Estimated by a model fitted to DFT

* Pnma SrRuO3(100) on R3c BiAlO3(11-20): surrogate r2SCAN+rVV10 (remark: this method failed a lab check: work of separation) ideal work of separation 3.44 J m-2
* RuB₂(001)/YCu₅(112̄1) stack: surrogate r2SCAN+rVV10 ideal work of separation 3.96 J m-2
* Cr(100)/LaSb(100) stack: surrogate r2SCAN+rVV10 ideal work of separation 1.46 J m-2
* Pm-3m Sc3InN(100) on F-43m InP(110): surrogate r2SCAN+rVV10 (remark: this method failed a lab check: work of separation) ideal work of separation 1.86 J m-2
* Ni(111)/LiYF₄(101) (scheelite structure) interface: surrogate r2SCAN+rVV10 (remark: this method failed a lab check: a work of adhesion's change between two substrates) ideal work of separation 0.54 J m-2
* MgCu₂(100)/Cr₃Si(100) stack: surrogate r2SCAN+rVV10 ideal work of separation 3.21 J m-2
* Fe(110)/CuScO₂(101̄0) stack: surrogate r2SCAN+rVV10 (remark: this method failed a lab check: work of separation) ideal work of separation 1.87 J m-2
* TiSb₂(110)/Mo₃Si(100) stack: surrogate r2SCAN+rVV10 ideal work of separation 3.06 J m-2
* Pt(100)/TiH₂(112) stack: surrogate r2SCAN+rVV10 ideal work of separation 3.83 J m-2
* TlBr(110)/BaSnO₃(100) stack: surrogate r2SCAN+rVV10 ideal work of separation 0.64 J m-2
* FeRh(100)/Ca₄Al₆O₁₃(100) stack: surrogate r2SCAN+rVV10 (remark: this method failed a lab check: work of separation) ideal work of separation 1.56 J m-2
* Ru(101̄1)/tetragonal HfO₂(001) stack: surrogate r2SCAN+rVV10 (remark: this method failed a lab check: work of separation) ideal work of separation 1.67 J m-2
* YSe(100)/Lu(101̄0) stack: surrogate r2SCAN+rVV10 ideal work of separation 1.51 J m-2
* Ag(111)/TiAl(001) stack: surrogate r2SCAN+rVV10 ideal work of separation 3.05 J m-2
* NiTe₂(0001)/ScVO₄(101) stack: surrogate r2SCAN+rVV10 (remark: this method failed a lab check: work of separation) ideal work of separation 0.42 J m-2
* NbO(100)/Ga₂Te₅(121) stack: surrogate r2SCAN+rVV10 (remark: this method failed a lab check: work of separation) ideal work of separation 2.31 J m-2